Compound & Method & Remark & Estimated Tauc gap [eV] \\
\hline
amorphous Nb48Mg42Ca10 oxide & ML-r2SCAN with HSE06's shift & a learned potential made the glass; this method failed a lab check & 4.50 \\
a-Nb$_{14}$Sb$_{36}$Te$_{50}$ & ML-r2SCAN with HSE06's shift & a learned potential made the glass; this method failed a lab check & 0.78 \\
a-Ga$_8$Ge$_{39}$Se$_{53}$ & ML-r2SCAN with HSE06's shift & a learned potential made the glass; this method failed a lab check & 1.01 \\
a-(Nb$_2$O$_5$)$_{0.351}$(SiO$_2$)$_{0.649}$ & ML-r2SCAN with HSE06's shift & a learned potential made the glass; this method failed a lab check & 4.53 \\
a-Si$_{53}$Se$_{19}$S$_{28}$ & ML-r2SCAN with HSE06's shift & a learned potential made the glass; this method failed a lab check & 2.04 \\
a-(Al$_2$O$_3$)$_{0.64}$(Ga$_2$O$_3$)$_{0.27}$(In$_2$O$_3$)$_{0.09}$ & ML-r2SCAN with HSE06's shift & a learned potential made the glass; this method failed a lab check & 4.06 \\
amorphous Ag42Si33In18Zr7 oxide & ML-r2SCAN with HSE06's shift & a learned potential made the glass; this method failed a lab check & 3.08 \\
a-(HfO$_2$)$_{0.473}$(P$_2$O$_5$)$_{0.183}$(SiO$_2$)$_{0.343}$ & ML-r2SCAN with HSE06's shift & a learned potential made the glass; this method failed a lab check & 6.25 \\
amorphous Al55Si21La13Hf11 oxide & ML-r2SCAN with HSE06's shift & a learned potential made the glass; this method failed a lab check & 6.30 \\
amorphous Sn62Hf25In8W5 oxide & ML-r2SCAN with HSE06's shift & a learned potential made the glass; this method failed a lab check & 3.20 \\
a-(BaO)$_{0.675}$(Al$_2$O$_3$)$_{0.325}$ & ML-r2SCAN with HSE06's shift & a learned potential made the glass; this method failed a lab check & 4.80 \\
amorphous Al43La31Si26 oxynitride with 50% N & ML-r2SCAN with HSE06's shift & a learned potential made the glass; this method failed a lab check & 4.07 \\
a-W$_{44}$Ge$_{14}$As$_{29}$Sb$_{13}$ & ML-r2SCAN with HSE06's shift & a learned potential made the glass; this method failed a lab check & 1.89 \\
amorphous Ti69B31 oxide & ML-r2SCAN with HSE06's shift & a learned potential made the glass; this method failed a lab check & 4.10 \\
a-Ge$_{24}$Sb$_{28}$Te$_{22}$S$_{26}$ & ML-r2SCAN with HSE06's shift & a learned potential made the glass; this method failed a lab check & 0.60 \\
amorphous Ga6Te56Se38 & ML-r2SCAN with HSE06's shift & a learned potential made the glass; this method failed a lab check & 0.66 \\
a-(B$_2$O$_3$)$_{0.435}$(SiO$_2$)$_{0.387}$(P$_2$O$_5$)$_{0.129}$(Li$_2$O)$_{0.048}$ & ML-r2SCAN with HSE06's shift & a learned potential made the glass; this method failed a lab check & 7.77 \\
a-(SiO$_2$)$_{0.707}$(GeO$_2$)$_{0.188}$(Ta$_2$O$_5$)$_{0.055}$(B$_2$O$_3$)$_{0.05}$ & ML-r2SCAN with HSE06's shift & a learned potential made the glass; this method failed a lab check & 5.91 \\
a-Si$_{12}$Sb$_{20}$Te$_{31}$Se$_{37}$ & ML-r2SCAN with HSE06's shift & a learned potential made the glass; this method failed a lab check & 1.13 \\
amorphous La43Hf33Fe24 oxide & ML-r2SCAN with HSE06's shift & a learned potential made the glass; this method failed a lab check & 4.49 \\
a-In$_{14}$Te$_{71}$Se$_{15}$ & ML-r2SCAN with HSE06's shift & a learned potential made the glass; this method failed a lab check & 0.65 \\
amorphous Ge25Se45S16Te14 & ML-r2SCAN with HSE06's shift & a learned potential made the glass; this method failed a lab check & 1.47 \\
a-(SnO$_2$)$_{0.802}$(Al$_2$O$_3$)$_{0.126}$(Nb$_2$O$_5$)$_{0.072}$ & ML-r2SCAN with HSE06's shift & a learned potential made the glass; this method failed a lab check & 3.15 \\
amorphous Nb76Zr24 oxide & ML-r2SCAN with HSE06's shift & a learned potential made the glass; this method failed a lab check & 4.21 \\
a-Hf$_{0.53}$In$_{0.47}$O$_{1.156}$N$_{0.406}$ & ML-r2SCAN with HSE06's shift & a learned potential made the glass; this method failed a lab check & 2.89 \\
a-(ZrO$_2$)$_{0.864}$(Ga$_2$O$_3$)$_{0.136}$ & ML-r2SCAN with HSE06's shift & a learned potential made the glass; this method failed a lab check & 5.11 \\
a-Ge$_{0.42}$Si$_{0.34}$Zr$_{0.24}$O$_{0.959}$N$_{0.694}$ & ML-r2SCAN with HSE06's shift & a learned potential made the glass; this method failed a lab check & 3.67 \\
a-Ti$_6$Si$_5$Te$_{23}$Se$_{66}$ & ML-r2SCAN with HSE06's shift & a learned potential made the glass; this method failed a lab check & 1.03 \\
a-Si$_{0.54}$Mg$_{0.4}$B$_{0.06}$O$_{0.628}$N$_{0.628}$ & ML-r2SCAN with HSE06's shift & a learned potential made the glass; this method failed a lab check & 4.86 \\
a-(Bi$_2$O$_3$)$_{0.667}$(Nb$_2$O$_5$)$_{0.135}$(HfO$_2$)$_{0.198}$ & ML-r2SCAN with HSE06's shift & a learned potential made the glass; this method failed a lab check & 3.35 \\
a-Bi$_{0.74}$Ta$_{0.26}$O$_{0.862}$N$_{0.599}$ & ML-r2SCAN with HSE06's shift & a learned potential made the glass; this method failed a lab check & 2.56 \\
a-Si$_{0.8}$Mg$_{0.2}$O$_{1.096}$N$_{0.47}$ & ML-r2SCAN with HSE06's shift & a learned potential made the glass; this method failed a lab check & 5.50 \\